Estimated by a model fitted to DFT

Compound & Symmetry & System & Functional & Migration barrier [eV] \\
\hline
SiC & F-43m & Sn migration by the interstitial mechanism, 3C, charge 0 & ML-predicted DFT (r2SCAN) & 2.21 \\